Read every value below as a machine-learned estimate of what the stated method would give, not as a calculation or measurement. Some random noise has been added.

Based on ML-predicted r2SCAN+rVV10, the work of separation after relaxation for the interface between Pd(111) and rutile-type RuO2(110) containing a sheet density of 1.0e15 O atoms per cm² (remark: this method has passed no lab check, and failed one on pairs that react) is estimated at about 1.3 J/m².
According to ML-predicted HSE06, the neutral-pair binding energy for the product of an added S atom on top of the layer falling into a single Te vacancy in monolayer MoTe2 equals 4.0 eV.
When one Al atom in place of a host Si atom at the interface of Si(110) with an overlayer of NbGe2 (CrSi2 type) (remark: an idealized interface) is treated with ML-predicted r2SCAN, the bulk-to-interface segregation energy is about -1.6 eV.
When Y occupying one Ge site next to one Ta atom in an interstitial position in SiGe, ordered as zinc blende (the real alloy is random) is treated with ML-predicted HSE06, the neutral-pair binding energy is 2.1 eV.
The ML-predicted r2SCAN prediction for the best-site segregation energy of Mn5Ge3 on SiGe(110) with substitutional S on the Si site at the interface (remark: an idealized interface) is -3.0 eV.
The ML-predicted r2SCAN value of the relaxed work of separation (impurity left on the energetically preferred surface) for the Pd(001)/fluorite-type CdF2(111) interface with 2.4e14 atoms/cm² of H (remark: not checked against measurements) is about 0.7 J/m².
The neutral binding energy (referenced to the two isolated neutral defects, positive if pairing is favoured) obtained with ML-predicted HSE06 for one Sb atom in place of a host Ge atom and substitutional In on the Si site in adjacent positions in the SiGe, ordered as zinc blende (the real alloy is random) lattice is about 1.7 eV.
With ML-predicted HSE06, the binding energy (separated minus paired, all defects neutral) for GaSb containing interstitial Sc and S at a site normally held by Sb as nearest neighbours is 0.51 eV.
Question: For one Ag atom in an interstitial position as a nearest neighbour of interstitial Ag in SiGe, ordered as zinc blende (the real alloy is random), what is the defect binding energy (pair and separate parts all uncharged, positive means bound) in ML-predicted HSE06? Answer: 0.5 eV.
The ML-predicted r2SCAN+rVV10 impurity-modified work of separation for Mg(0001)/rock salt-type MgO(001) with Zr at an areal density of 8.3 nm^-2 between film and substrate (remark: this method failed a lab check: a work of adhesion's change between two substrates) is 1.35 J/m2.
For the work of separation (relaxed, with the impurity staying on whichever surface gives the lower energy) of the Fe(110)/MnP-type NiGe(210) boundary decorated with an amount of C equivalent to 1/2 ML (remark: this method has passed no lab check, and failed one on pairs that react), ML-predicted r2SCAN+rVV10 yields 2.2 J/m2.
